Properties predicted by machine learning for real and hypothetical materials (not simulated directly)

| Compound | Functional | Remark | Zero-frequency dielectric constant |
|---|---|---|---|
| amorphous zirconium tungsten oxide (W/(Zr+W) = 0.28) | ML-DFT-r2SCAN | a learned potential made the glass | 18.9 |
| amorphous Hf44Al28Lu14Ba14 oxide | ML-DFT-r2SCAN | a learned potential made the glass | 14.3 |
| amorphous silicon tantalum boron barium oxide (Ta/(Si+Ta+B+Ba) = 0.18, Ba/(Si+Ta+B+Ba) = 0.15, B/(Si+Ta+B+Ba) = 0.14) | ML-DFT-r2SCAN | a learned potential made the glass | 7.37 |
| amorphous Si50Ca30Al20 oxide | ML-DFT-r2SCAN | a learned potential made the glass | 7.33 |